Estimates, from a fitted model

# ML-estimated band gap [eV]; ML-estimated average atomic volume [Å³]; ML-estimated point of fusion [K]; ML-estimated ε_0; ML-estimated formation enthalpy [eV/atom]
Lu0.2Pr0.8VS4, 1.50 22.3 1400 13.8 -1.4
Rb3B3H4O8 (space group Cc), 6.19 12.76 770 5.7 -2.0
Ba1.97Ca0.03NiWO6 (space group I4/m), 3.21 13.11 2200 16.9 -2.6
SnP2, 0.88 20.5 930 22.7 -0.13
GaSb0.36As0.64, 0.85 24.6 1200 14.5 -0.33
EuErNaS3, 2.22 23.7 1700 11.9 -2.2
Cd0.9Y0.1O, 2.73 13.81 1600 18.4 -1.6
RbNi0.92Sr0.08F3, 5.15 14.24 1400 5.7 -2.7
GaAs0.93N0.07, 1.18 21.8 1400 13.4 -0.38
Cd4AgAs3, 0.40 23.1 980 24.1 -0.15
Ca3.2Sr0.8ZrN4, 2.26 17.18 1800 17.2 -1.3
Se0.9S0.1 (space group P3121), 1.92 26.8 480 11.2 0.01
Eu2BIC2, 1.43 21.8 1600 9.5 -0.78
Pd2AuCl4, 1.76 22.8 650 7.3 -0.52
Sr0.6Be0.4Se, 3.33 24.5 1600 10.2 -1.7
Zn0.5Cd0.5I2, 3.68 38.1 710 6.9 -0.73
GaMg3Se4Cl, 3.13 23.8 1300 9.1 -1.4
HgCu0.06Ag1.94S4Ge, 1.73 22.6 1100 12.4 -0.30
Si0.9Sn0.1, 0.88 21.2 1300 12.8 -0.01
VCoO4, 1.60 11.34 1500 9.9 -1.9
Zn0.01Ga0.99As0.99Te0.01, 1.39 22.7 1400 12.9 -0.40
Na0.1K1.9PdC2, 2.59 23.8 1100 9.9 -0.04
K6CdTe3.92O0.08 (space group P63mc), 2.44 39.2 1100 7.6 -1.1
BaAg2SiTe4, 1.30 31.2 1100 12.8 -0.63